Throughout this document, values are a machine-learned model's estimates of what the named functional would produce, not calculations or measurements. Some random noise has been added.

In estimated r2SCAN+rVV10, the work of separation (relaxed separated slabs minus the joined interface, per unit area, with the impurity on its preferred side) associated with Ag (001) on W2C (111) with 1.4e15 C atoms per square centimetre trapped beneath the film (remark: this method has passed no lab check, and failed one on pairs that react) is about 1.4 J m-2.
For an interface holding an amount of Cr equivalent to 1.33 ML between Sb (0001) and Ta-ended Ta2N (0001) (remark: this method has passed no lab check, and failed one on pairs that react), the interfacial work of separation (both surfaces relaxed, impurity retained by the one that binds it more strongly) at the estimated r2SCAN+rVV10 level of theory is 3.02 J m-2.
The estimated r2SCAN+rVV10 value of the relaxed work of adhesion for the CuAu (101)/NaF (001) stack with Cl at a coverage of 0.40 ML between the layers (remark: this method failed a lab check: a work of adhesion's change between two substrates) is about 0.39 J m-2.
The table lists the estimated DFT-r2SCAN film-substrate work of separation (including relaxation, with the impurity remaining on the surface where it is more stable) for the interface between Os (0001) and PbF2 (110) containing 1.1e15 B atoms per square centimetre (remark: not checked against measurements) as 1.3 J m-2.
For the Ag (111)/IrO2 (100) stack with 12.7 atoms of F per square nanometre between the layers (remark: this method has passed no lab check, and failed one on pairs that react), the relaxed film-substrate work of separation expected from estimated r2SCAN+rVV10 is 2.3 J m-2.
We report the estimated DFT-r2SCAN relaxed film-substrate work of separation for the CuAu (101)/Si-ended La2SiO5 (010) boundary decorated with C at a coverage of 0.40 ML (remark: not checked against measurements) as about 0.06 J m-2.
Based on estimated r2SCAN+rVV10, the relaxed separation work (lower of the values for leaving the impurity on the film or on the substrate) for a layer of Co (0001) on a substrate of tetragonal zirconia-structured ZrO2 (101) with Al at 0.11 monolayer coverage sandwiched between them (remark: this method failed a lab check: a work of adhesion's change between two substrates) is estimated at 0.8 J m-2.
Note on the Ir (001)-on-RuB2 (110) interface carrying O at an areal density of 13.7 nm^-2 (remark: this method has passed no lab check, and failed one on pairs that react): separation energy per unit area (after relaxation, impurity kept on the side that minimizes the energy) with estimated r2SCAN+rVV10 is 0.7 J m-2.
Question: For a film of Tl (0001) on Li2SiO3 (100) with an amount of N equivalent to 0.44 ML at the interface (remark: not checked against measurements), what is the relaxed work of separation (impurity left on the energetically preferred surface) in estimated DFT-r2SCAN? Answer: 0.40 J m-2.
In the case of an interface holding Cl at 6.0 atoms per nm² between W (110) and Hf-ended SrHfO3 (101) (remark: not checked against measurements), the work of separation (relaxed, with the impurity staying on whichever surface gives the lower energy) from estimated DFT-r2SCAN is 0.13 J m-2.
This section concerns the Mg (0001)/Ti-ended Ti2GaC (0001) stack with Cl at a dose of 8.8e14 cm^-2 between the layers (remark: this method has passed no lab check, and failed one on pairs that react), whose relaxed interfacial work of separation in estimated r2SCAN+rVV10 is 0.5 J m-2.
The relaxed work of adhesion that estimated r2SCAN+rVV10 assigns to Pt (111) deposited over 9.8e14 Ti atoms per square centimetre on VN (001) (remark: this method has passed no lab check, and failed one on pairs that react) is 2.9 J m-2.
